Machine-learning estimates for materials that may not exist:

According to ML-r2SCAN+rVV10 with HSE06 band edges, a film of rhombohedral BaNiF6(10-10) on cubic PtP2(100) has a barrier height for holes going from BaNiF6 to PtP2 of -3.07 eV.
According to ML-r2SCAN with HSE06 band edges, a hydrogen interstitial in barium tetragermanate-type BaO9Si4 in P321 (in the growth that favours it most) (remark: further charges may be stable) has a formation energy for E_F in the middle of the band gap of 1.41 eV.
According to ML-r²SCAN, N2O11Sn6Sr2 in Cm has a bulk modulus B of 102 GPa.
According to ML-r2SCAN+rVV10 with HSE06 band edges, Cu(111) on LaOBr(001) (matlockite structure) has an electron barrier height of 1.54 eV.
According to ML-r²SCAN, a WGe2/ZnSe(110) stack has a specific interface energy γ_i of 1.44 J m-2.
At the ML-r²SCAN level, the Al27Ni4Pt2 (001) surface in P1 shows an E_ads of CH3 (r2SCAN) of 0.17 eV.
According to ML-r²SCAN, a-SiO2/(B,Be)O_x/a-HfO2 (B:Be = 50:50 in the interlayer) (remark: a learned potential made the glass; this method failed a lab check; the HfO2 is largely crystalline) has a threshold voltage shift of 0.005 V.
According to ML-r²SCAN, CaGeO8SbTa in P3 has a predicted bandgap of 3.78 eV.
At the ML-HSE06 on a learned potential's paths level, sulfur vacancy (V_S) diffusion in tin monosulfide in Pnma (ion charge: -2, path: the easiest) shows a migration energy barrier of 0.63 eV.
At the ML-r2SCAN with HSE06 band edges level, a phosphorus-for-nitrogen substitution in ordered Ga0.25Al0.75N in Pmn21 (remark: further charges may be stable) shows an E(0/+) - E_VBM of 1.01 eV.
At the ML-r²SCAN level, a TaGe2/β-Ga2O3(100) stack shows a specific interface energy γ_i of 1.56 J m-2.
According to ML-r2SCAN+rVV10, a Ni(111)/Ga-ended Ti2GaC(0001) (211 MAX structure) stack (remark: this method failed a lab check) has an ideal work of separation of 3.97 J m-2.